A fitted model's guesses for materials that may not exist.

| Compound | Space group | Case | Method | Remark | Result |
|---|---|---|---|---|---|
| La8TaTe5Pd6Pt | Pmm2, #25 | - | ML-r2SCAN+rVV10 | - | E_form -1.22 eV atom⁻¹ |
| amorphous SiO2/HfO2 stack with an oxide layer whose cations are 50% strontium and 50% zirconium | - | - | ML-r2SCAN meta-GGA | a learned potential made the glass; this method failed a lab check; the HfO2 is largely crystalline | ΔV_th -0.695 V |
| AuScGe | F-43m, #216 | scandium vacancy diffusion, ion charge: 2, path: the easiest | ML-r2SCAN on a learned potential's paths | - | migration energy barrier 1.95 eV |
| MnBaAsF (001) | P4/nmm, #129 | from the bulk band edges | ML-HSE06 hybrid DFT | - | IP 3.23 eV |
| Ag2Cl5 | P-1, #2 | neutral chlorine vacancy, Cl-rich limit | ML-r2SCAN meta-GGA | - | ΔE_f 0.78 eV |
| amorphous Ge22Se51S27 | - | - | ML-r2SCAN+rVV10 | a learned potential made the glass | modulus of elasticity in tension 12.3 GPa |
| amorphous B53Te47 | - | - | ML-r2SCAN meta-GGA | a learned potential made the glass; the modulus is about 15% above a fully relaxed glass's | modulus of elasticity in tension 45.4 GPa |
| ScMn4Si2 | P42/mnm | - | ML-DFT (PBEsol) | - | incompressibility 197 GPa |
| GaZn2AgSe4 (110) | Pmn2_1, #31 | - | ML-r2SCAN meta-GGA | - | IP 5.86 eV |
| Hg5Sr6 (112) | I4/mmm, #139 | - | ML-RPBE | - | E_ads(H) from RPBE -0.31 eV |
| PbBrF (001) (P4/nmm) covered by C (100) (Fd-3m) | - | - | ML-r2SCAN+rVV10 with HSE06 band edges | - | valence band offset of C with respect to PbBrF 0.71 eV |
| ZnMg2N (112) | Cmcm, #63 | - | ML-r2SCAN meta-GGA | - | F adsorption energy (r2SCAN) -2.40 eV |
| Mo3Si on α-Ga2O3(11-20) | - | - | ML-r2SCAN meta-GGA | - | interface energy per unit area 0.00 J m-2 |
| TaMnO4 | P-1, #2 | - | ML-HSE06 hybrid DFT | - | predicted energy gap 2.82 eV |
| VPd2 | Immm | - | ML-r2SCAN, quasi-harmonic to first order | - | mean linear thermal expansion coefficient at 300 K from r2SCAN 11.6 10⁻⁶/K |
| Ca2PI (10-14) (R-3m) covered by Ba3V2O8 (01-12) (R-3m) | - | - | ML-r2SCAN+rVV10 with HSE06 band edges | - | valence band offset of Ba3V2O8 with respect to Ca2PI -3.62 eV |
| TaFe2CsO6 | I4_1/a, #88 | - | ML-HSE06 hybrid DFT | - | total (electronic + ionic) dielectric constant 12.1 |
| interface of InAs with InxAl1−xSb (x = 0.125) (substrate: GaSb(110)) | - | - | ML-HSE06+SOC | this method failed a lab check | conduction band offset of In0.125Al0.875Sb with respect to InAs 1.39 eV |
| interface of In0.875Al0.125As0.25P0.75 with Al0.25Ga0.75P0.0625Sb0.9375 (substrate: InP(001)) | - | - | ML-HSE06+SOC | this method failed a lab check | conduction band offset of Al0.25Ga0.75P0.0625Sb0.9375 with respect to In0.875Al0.125As0.25P0.75 0.58 eV |
| Ti26YbO54 | Fm-3m, #225 | - | ML-r2SCAN meta-GGA | - | predicted energy gap 0.00 eV |
| Cd(0001) on Zr-ended ZrB2(0001) (aluminium diboride structure) | - | - | ML-r2SCAN+rVV10 | this method failed a lab check | ideal work of separation (W_sep) 2.82 J m-2 |
| bcc W | - | Sc at infinite dilution | ML-r2SCAN meta-GGA | - | solution energy referenced to the solute's elemental chemical potential 0.17 eV |
| WMgO4 (010) | P2/c, #13 | - | ML-r2SCAN+rVV10 | - | IP 7.31 eV |
| Pt2Sn3 on InP(001) | - | - | ML-r2SCAN with HSE06 band edges | this method failed a lab check | Schottky barrier to the conduction band 0.45 eV |
| CaSc2GaO | P4/mmm | (101) surface | ML-r2SCAN meta-GGA | - | specific surface energy 1.21 J m-2 |
| interface of CdS0.375Se0.5625Te0.0625 with ZnxMg1−xTe (x = 0.625) (substrate: ZnTe(001)) | - | - | ML-HSE06+SOC | this method failed a lab check | valence band offset of CdS0.375Se0.5625Te0.0625 with respect to Zn0.625Mg0.375Te -0.60 eV |
| V2Ti3O9 | C2/c, #15 | 300 K | ML-r2SCAN+U | - | κ_L (isotopically pure) 6.6 W/(m·K) |
| Ca4H4SeSO12 | C2/c | C on O's site, in the growth that favours it most | ML-r2SCAN with HSE06 band edges | further charges may be stable | E_form (E_F at midgap) 6.30 eV |
| non-crystalline 59.4HfO2–21.2Al2O3–19.4SiO2 (mol%) | - | - | ML-r2SCAN+rVV10 | a learned potential made the glass | formation energy relative to the pure elements -3.42 eV atom⁻¹ |
| Pd/a-HfO2 | - | - | ML-r2SCAN meta-GGA | a learned potential made the glass; this method failed a lab check | effective gate work function φ_m,eff 4.96 eV |
| Sc3Rh2NiGa3 | P-62m | - | ML-r2SCAN meta-GGA | - | E_form -0.83 eV atom⁻¹ |
| Au7Zn12Mg2Ba27 | P4/mmm, #123 | - | ML-PBEsol+SOC | - | bulk resistivity at room temperature 129 uOhm cm |